Machine-learning estimates for real and hypothetical materials (not first-principles results).

ML-r2SCAN run on amorphous Si₀.₆₅Sr₀.₃₅OxNy (N/(N+O) = 0.09) (remark: a learned potential made the glass) finished: predicted Eg including tail states = 3.72 eV
ML-r2SCAN+rVV10 run on In₅Rb₉As₈ (space group Ccce) finished: modulus of rigidity (G) = 11.4 GPa
ML-r2SCAN+rVV10 run on C₄H₆Br₄Cu₄N₄ (space group P2₁/m) finished: bulk modulus B = 24.3 GPa
ML-r2SCAN+rVV10 run on amorphous As37In8Se55 (remark: a learned potential made the glass) finished: density (d) = 4.68 g/cm3